Machine-learning estimates, not calculations

| crystal | theory | remark | W_sep [J/m2] |
|---|---|---|---|
| ZnCO₃(10-14)/hexagonal CdS(11-20) junction | ML-estimated r²SCAN+rVV10 | - | 0.29 |
| RuAl(110)/NdMg₂(111) junction | ML-estimated r²SCAN+rVV10 | - | 3.13 |
| P63/mmc Zn(0001) on P-3m1 SrZn2As2(10-11) | ML-estimated r²SCAN+rVV10 | this method failed a lab check: work of separation | 0.85 |
| Pt₂B(10-10)/RbErO₂(0001) junction | ML-estimated r²SCAN+rVV10 | this method failed a lab check: work of separation | 0.56 |
| HoRh(111)/HfB₂(10-11) junction | ML-estimated r²SCAN+rVV10 | - | 3.57 |
| KGa₃(112)/BaZnO₂(01-12) junction | ML-estimated r²SCAN+rVV10 | - | 0.86 |
| NbAs₂(20-1)/ZnP₂(001) junction | ML-estimated r²SCAN+rVV10 | this method failed a lab check: work of separation | 0.97 |
| BaAg₅(0001)/Be(0001) junction | ML-estimated r²SCAN+rVV10 | - | 2.25 |